Estimated by a model fitted to DFT

Task: estimate the ML-predicted HSE06 result for the Cl_N-V_N complex in wurtzite GaN [P63mc].
Answer: complex binding energy for total charge +2 0.54 eV

Task: estimate the estimated HSE06 result for the nearest-neighbour configuration of an extra C atom between lattice sites and an extra Cr atom between lattice sites in zinc-blende ZnTe.
Answer: binding energy of the pair in charge state 0 0.99 eV

Q: What does estimated HSE06 give for a nearest-neighbor pair of an oxygen atom at an interstitial site and substitutional silicon on the gallium sublattice in InGaZnO4 [P2/m] (an ordered alloy)?
A: The defect-pair binding energy for Si_Ga(+1) + O_i(+1) → Si_Ga–O_i(+2) is -0.44 eV.

Task: estimate the estimated HSE06 result for aluminum on the titanium site next to carbon substituting for oxygen in tetragonal SrTiO3.
Answer: association energy for Al_Ti(-1) + C_O(-1) → Al_Ti–C_O(-2) -0.08 eV

Task: estimate the surrogate HSE06 result for substitutional carbon on the oxygen sublattice next to zinc in place of one titanium atom in rutile TiO2.
Answer: Fermi-level-dependent binding energy at the host's own trapped hole's level 1.15 eV

Q: What does ML-predicted HSE06 give for a Ge_La substitution next to a Cu interstitial in hexagonal La2O3 [P-3m1]?
A: The E_B (neutral) is 2.92 eV.

Q: What does ML-HSE06 give for the As_Ga-Na_i pair in cubic GaAs?
A: The energy lowering upon pairing, As_Ga(0) + Na_i(+1) + 2 e⁻ → As_Ga–Na_i(-1) is 0.37 eV.

Task: estimate the ML-HSE06 result for Be on Mg's site next to a vacancy of O in rock-salt MgO.
Answer: binding energy (positive if they attract) (Be_Mg(-1) + v_O(0) → Be_Mg–v_O(-1)) 0.36 eV

Task: estimate the ML-HSE06 result for the Hf_Si-C_i complex in α-quartz SiO2 [P3221].
Answer: reaction energy gain for Hf_Si(0) + C_i(-1) → Hf_Si–C_i(-1) 1.09 eV

Task: estimate the ML-predicted HSE06 result for the Lu_Hf-V_O pair in polar orthorhombic HfO2.
Answer: binding energy (positive if they attract) (Lu_Hf(-1) + v_O(0) → Lu_Hf–v_O(-1)) 0.03 eV

Q: What does surrogate HSE06 give for a single P atom replacing Ge and a single Zn atom replacing Ge side by side in germanium?
A: The binding energy (positive if they attract) (Fermi level at the valence band's top) is 0.9 eV.

Task: estimate the ML-predicted HSE06 result for the first-neighbour pair formed by the Mo-on-Ga substitution and a single Be interstitial in β-Ga2O3 [C2/m].
Answer: fixed-charge binding energy (q = +5) -1.74 eV